Formula; Space group; System; Method; Remark; Result
monolayer MoSSe (Se side down) on Cd(0001); -; -; ML-r2SCAN+rVV10; -; unrelaxed interfacial cleavage energy 0.46 J m⁻²
NaReH2Cl8; P-1; -; ML-r2SCAN+rVV10; -; hole eff. mass 5.8 mₑ
Pt27Cu5; Cmmm; -; ML-r2SCAN; -; heat of formation -0.07 eV atom⁻¹
Li8As2Se; Fmm2; -; ML-r2SCAN; -; ion-clamped dielectric constant (r²SCAN) 6.06
stack with a mixed oxide of tin (75%) and strontium (25%) between amorphous SiO2 and amorphous HfO2; -; -; ML-r2SCAN; "a learned potential made the glass; this method failed a lab check; the HfO2 is largely crystalline"; Vt shift -0.348 V
BaHf0.75Ti0.25O3/LaScO3 on Ba0.5Pb0.5Hf0.25Sn0.75O3(001); -; -; an ML model of a dielectric-dependent hybrid with spin–orbit coupling; this method failed a lab check; valence band step from LaScO3 to BaHf0.75Ti0.25O3 -0.13 eV
Ti3Al8VAu20; P2/m; -; ML-r2SCAN; -; predicted energy gap 0.00 eV
CdInPS; R3m; Bi-for-Cd substitution (BiCd); ML-HSE06; further charges may be stable; (0/+1) charge transition level above the VBM 1.56 eV